Machine-learning estimates, not calculations

[estimated r²SCAN+rVV10] BaZnF4(010) with an As2S3(010) overlayer: ideal work of separation (W_sep) = 0.3 J m-2
[estimated r²SCAN+rVV10] Fm-3m Co(111) on Fm-3m TbAs(100): ideal work of separation (W_sep) = 2.4 J m-2
[estimated r²SCAN+rVV10] Ga4GeO8(001) with a ZnTe(100) overlayer: ideal work of separation (W_sep) = 0.7 J m-2
[estimated r²SCAN+rVV10] Pb2O3(100) with a RuO2(100) overlayer (remark: this method failed a lab check: work of separation): ideal work of separation (W_sep) = 1.1 J m-2